Machine-learning estimates, not calculations

gallium nitride (GaN), Fe$_\text{i}$–H$_\text{i}$ center
functional: ML-HSE06 hybrid DFT
binding energy E$_b$ for neutral pair from neutral constituents (> 0 is attractive): 1.62 eV

h-BN (P63/mmc), Ti on B's site next to interstitial Fe
functional: estimated HSE06 hybrid DFT
binding energy E$_b$ for Ti$_\text{B}$[0] + Fe$_\text{i}$[+] → (Ti$_\text{B}$–Fe$_\text{i}$)[+] (> 0 is attractive): 1.11 eV

4H-silicon carbide (P6$_3$mc, #186), I$_\text{Si}$–V$_\text{Si}$ center
functional: ML-predicted HSE06 hybrid DFT
binding energy E$_b$ for neutral pair from neutral constituents (> 0 is attractive): 3.39 eV

silicon (Si), In$_\text{Si}$–Pd$_\text{Si}$ center
functional: ML-estimated HSE06 hybrid DFT
remark: shallow levels aren't counted
(0/-) defect level above the top of the valence band: 0.76 eV

monoclinic HfO2 (P21/c), La on Hf's site next to interstitial F
functional: ML-estimated HSE06 hybrid DFT
remark: shallow levels aren't counted
(+/0) defect level above the top of the valence band: 0.41 eV

monoclinic gallium oxide, Ti$_\text{Ga}$–C$_\text{i}$ center
functional: ML-HSE06 hybrid DFT
remark: shallow levels aren't counted
(3+/2+) defect level above the top of the valence band: 2.01 eV

cubic Y2O3 (Ia-3), Ga on Y's site next to interstitial H
functional: ML-HSE06 hybrid DFT
binding energy E$_b$ for neutral pair from neutral constituents (> 0 is attractive): 0.91 eV

cubic indium oxide, P$_\text{O}$–Y$_\text{In}$ center
functional: surrogate HSE06 hybrid DFT
binding energy E$_b$ for P$_\text{O}$[+] + Y$_\text{In}$[0] → (P$_\text{O}$–Y$_\text{In}$)[+] (> 0 is attractive): -0.05 eV

α-quartz silica (P3$_2$21, #154), P$_\text{Si}$–S$_\text{O}$ center
functional: estimated HSE06 hybrid DFT
remark: shallow levels aren't counted
(2+/+) defect level above the top of the valence band: 0.02 eV

aluminum nitride (AlN), As$_\text{N}$–K$_\text{Al}$ center
functional: surrogate HSE06 hybrid DFT
binding energy E$_b$ for As$_\text{N}$[+] + K$_\text{Al}$[0] → (As$_\text{N}$–K$_\text{Al}$)[+] (> 0 is attractive): 2.57 eV

gallium arsenide (GaAs), N$_\text{As}$–F$_\text{i}$ center
functional: surrogate HSE06 hybrid DFT
binding energy E$_b$ for Fermi energy at the conduction band edge (> 0 is attractive): 0.34 eV

zircon-type hafnium silicate (I4$_1$/amd, #141), migration of the Ni interstitial, +1 charge state
functional: ML-predicted r2SCAN meta-GGA
migration barrier: 0.48 eV

ceria (CeO2) (Fm-3m), Mn on Ce's site next to Si on O's site
functional: ML-estimated HSE06 hybrid DFT
remark: shallow levels aren't counted
(2-/3-) defect level above the top of the valence band: 3.08 eV

zinc-blende Si$_{0.5}$Ge$_{0.5}$, Lu$_\text{Ge}$–Sr$_\text{Ge}$ center, an ordered alloy
functional: ML-HSE06 hybrid DFT
binding energy E$_b$ for Lu$_\text{Ge}$[-] + Sr$_\text{Ge}$[-] → (Lu$_\text{Ge}$–Sr$_\text{Ge}$)[2-] (> 0 is attractive): 0.11 eV

molybdenite (molybdenum disulfide) (P6$_3$/mmc, #194), Sb$_\text{Mo}$–V$_\text{S}$ center
functional: estimated HSE06 hybrid DFT
remark: shallow levels aren't counted
(-/2-) defect level above the top of the valence band: 1.21 eV

cubic Sc2O3 (Ia-3), In on Sc's site next to P on Sc's site
functional: estimated HSE06 hybrid DFT
binding energy E$_b$ for In$_\text{Sc}$[0] + P$_\text{Sc}$[0] → (In$_\text{Sc}$–P$_\text{Sc}$)[0] (> 0 is attractive): 0.22 eV

ZrO2 (P21/c), Sb migration by the interstitial mechanism, monoclinic, charge +3
functional: ML-r2SCAN meta-GGA
migration barrier: 2.41 eV

ZnTe (F-43m), H migration by the interstitial mechanism, zinc-blende, charge +1
functional: ML-predicted r2SCAN meta-GGA
migration barrier: 0.5 eV

hexagonal lanthanum oxide, Ca$_\text{La}$–Hf$_\text{La}$ center
functional: ML-predicted HSE06 hybrid DFT
binding energy E$_b$ for neutral pair from neutral constituents (> 0 is attractive): 4.6 eV

zinc-blende ZnS (F-43m, #216), migration of the F interstitial, -1 charge state
functional: surrogate r2SCAN meta-GGA
migration barrier: 1.2 eV

corundum (alumina), C$_\text{Al}$–Fe$_\text{Al}$ center
functional: ML-predicted HSE06 hybrid DFT
remark: shallow levels aren't counted
(4-/5-) defect level above the top of the valence band: 7.3 eV

beta-silicon nitride, C$_\text{Si}$–Mg$_\text{Si}$ center
functional: ML-HSE06 hybrid DFT
binding energy E$_b$ for Fermi energy at the conduction band edge (> 0 is attractive): -1.77 eV

IGZO (InGaZnO$_4$) (P2/m, #10), Al$_\text{In}$–Zr$_\text{In}$ center, an ordered alloy
functional: ML-HSE06 hybrid DFT
binding energy E$_b$ for Al$_\text{In}$[0] + Zr$_\text{In}$[+] → (Al$_\text{In}$–Zr$_\text{In}$)[+] (> 0 is attractive): 0.07 eV

rutile (titanium dioxide), C$_\text{O}$–Nb$_\text{Ti}$ center
functional: ML-HSE06 hybrid DFT
remark: shallow levels aren't counted
(7+/5+) defect level below the bottom of the conduction band: 1.34 eV